{"compound": "monoclinic F₂Mn₂O₉Ti₄(001)", "space_group": "C2/m", "method": "ML-r²SCAN+rVV10", "surface energy [J/m2]": 0.87}
{"compound": "orthorhombic C₃Mg₁₀Ru₂Sc₅Sn₅", "space_group": "Pmmm", "method": "ML-GGA-PBEsol", "predicted band gap [eV]": 0.00}
{"compound": "crystalline WMo gate electrode on a-HfO₂", "method": "ML-r²SCAN", "remark": "a learned potential made the glass", "unrelaxed work of separation [J/m²]": 2.62}
{"compound": "amorphous Zr52Hf30Y18 oxide", "method": "ML-r²SCAN+rVV10", "remark": "a learned potential made the glass", "formation energy [eV/atom]": -3.73}
{"compound": "monoclinic Cs₂Ga₃PSb₄Sn", "space_group": "P2₁/c", "method": "ML-HSE06", "predicted band gap [eV]": 1.01}
{"compound": "triclinic Mo₃O₂₅PbSn₃Ti₄", "space_group": "P1̄", "system": "vacancy-mediated O self-diffusion, ion charge: -2, path: the easiest", "method": "ML-HSE06 on a learned potential's paths", "migration barrier [eV]": 1.14}
{"compound": "Fm-3m PbS(111) on Fm-3m ZrC(100)", "method": "ML-r²SCAN+rVV10", "remark": "this method failed a lab check", "work of separation [J/m²]": 0.61}
{"compound": "RbCaBr3", "space_group": "Pnma", "system": "(102) surface", "method": "ML-r²SCAN", "surface energy [J/m2]": 0.24}
{"compound": "Ni2V3", "space_group": "P63/mmc", "system": "(0001) surface", "method": "ML-r²SCAN", "work function [eV]": 4.22}
{"compound": "monoclinic CsH₂KO₂", "space_group": "P2₁", "method": "ML-r²SCAN", "electronic permittivity": 2.51}
{"compound": "a-B₄₇H₂₉C₂₄ (ρ = 2.160 g/cm³)", "method": "ML-r²SCAN+rVV10", "remark": "a learned potential made the glass", "Young's modulus [GPa]": 252}
{"compound": "CoSi₂(111) contact to 1L-GaTe", "method": "ML-r²SCAN+rVV10", "unrelaxed work of separation [J/m²]": 0.33}
{"compound": "trigonal F₃La(101̄0)", "system": "from the bulk band edges", "method": "ML-HSE06", "ionization energy [eV]": 9.29}
{"compound": "amorphous Hf57Zr30Al13 oxide", "method": "ML-r²SCAN+rVV10", "remark": "a learned potential made the glass", "Young's modulus [GPa]": 147}
{"compound": "a-(Al₂O₃)₀.₂₉₈(SnO₂)₀.₅₁₇(HfO₂)₀.₁₅₉(Ga₂O₃)₀.₀₂₆", "method": "ML-r²SCAN+rVV10", "remark": "a learned potential made the glass", "Young's modulus [GPa]": 148}
{"compound": "a-(MgO)₀.₅₉₁(Al₂O₃)₀.₂₅₈(SiO₂)₀.₁₅₁", "method": "ML-r²SCAN", "remark": "a learned potential made the glass", "static dielectric constant": 8.6}
{"compound": "rhombohedral Co₉Hf₂Hg(101̄1)", "space_group": "R3̄m", "method": "ML-r²SCAN", "surface energy [J/m2]": 2.02}
{"compound": "cubic ZnSe₂(110) on a cubic GaP(110) substrate", "method": "ML-r²SCAN+rVV10 with HSE06 band edges", "valence offset (film less substrate) [eV]": 0.20}
{"compound": "CaAl2Si3O10·2H2O", "space_group": "Cc", "method": "ML-HSE06", "predicted band gap [eV]": 6.77}
{"compound": "junction between Si₀.₈₁₂₅Ge₀.₁₈₇₅ and Si₀.₉₀₆₂₅Ge₀.₀₉₃₇₅ (substrate: Si₀.₅Ge₀.₅(110))", "method": "ML-HSE06+SOC", "remark": "this method failed a lab check", "electron barrier from the first layer into the second [eV]": -0.06}
{"compound": "monoclinic Cd₂Cs₂S₄Sr", "space_group": "C2/m", "method": "ML-r²SCAN+rVV10", "mean electron effective mass [m_e]": 0.33}
{"compound": "trigonal Ag₈K₃Ni₆S₉Se₂", "space_group": "P3m1", "method": "ML-r²SCAN+rVV10", "plasma frequency [eV]": 1.47}
{"compound": "a-Sc₀.₆₂Al₀.₃₈O₀.₇₀₄N₀.₅₃₁", "method": "ML-r²SCAN+rVV10", "remark": "a learned potential made the glass", "Young's modulus [GPa]": 154}
{"compound": "Ga4Ag14Sn4MoPd", "space_group": "C2/m", "method": "ML-r²SCAN", "formation energy [eV/atom]": 0.05}